Surrogate-model predictions

According to estimated r2SCAN+rVV10, P63/mmc Be(0001) on I4/mcm Pt3Ge(101) has a work of interfacial separation of 3.47 J m-2.
At the estimated r2SCAN+rVV10 level, Fm-3m LaSe(100) on P42/mnm TaO2(100) shows a work of interfacial separation of 1.12 J m-2.
According to estimated r2SCAN+rVV10, Tl(0001) on a ScAl₃(111) substrate has a work of interfacial separation of 1.3 J m-2.
At the estimated r2SCAN+rVV10 level, NiCl₂(0001) on a DyCl₃(010) substrate shows a work of interfacial separation of 0.19 J m-2.
At the estimated r2SCAN+rVV10 level, FeNi₃(100) on a SrCaSn(100) substrate (remark: this method failed a lab check: work of separation) shows a work of interfacial separation of 1.61 J m-2.
According to estimated r2SCAN+rVV10, Pm-3m PrHg(111) on Fm-3m NbN(100) has a work of interfacial separation of 1.67 J m-2.
According to estimated r2SCAN+rVV10, KMgH₃(110) on an OsAs₂(010) substrate has a work of interfacial separation of 1.72 J m-2.
At the estimated r2SCAN+rVV10 level, Cr₂AlC(0001) on a CdGeAs₂(110) substrate (remark: this method failed a lab check: work of separation) shows a work of interfacial separation of 3.13 J m-2.
According to estimated r2SCAN+rVV10, AlAs(110) on a BaZrN₂(001) substrate has a work of interfacial separation of 0.66 J m-2.
According to estimated r2SCAN+rVV10, Mo₂GaC(0001) on a Fe₃O₄(111) substrate has a work of interfacial separation of 3.62 J m-2.
According to estimated r2SCAN+rVV10, P4/mmm Ba2Nb5O9(001) on F-43m AlAs(100) (remark: this method failed a lab check: work of separation) has a work of interfacial separation of 1.73 J m-2.
According to estimated r2SCAN+rVV10, Pd₁₆S₇(110) on a NbRuSb(110) substrate (remark: this method failed a lab check: work of separation) has a work of interfacial separation of 2.92 J m-2.
According to estimated r2SCAN+rVV10, Fddd TiGe2(111) on Cmcm TiSi2(010) has a work of interfacial separation of 2.73 J m-2.
According to estimated r2SCAN+rVV10, NbAs(001) on an AlInAs₂(112) [zincblende (110)] substrate (remark: this method failed a lab check: work of separation) has a work of interfacial separation of 2.48 J m-2.
According to estimated r2SCAN+rVV10, Co₂Si(101) on a ZnSb₂O₆(101) substrate (remark: this method failed a lab check: work of separation) has a work of interfacial separation of 1.98 J m-2.
At the estimated r2SCAN+rVV10 level, YGe(010) on a Cu₂O(110) substrate (remark: this method failed a lab check: work of separation) shows a work of interfacial separation of 2.63 J m-2.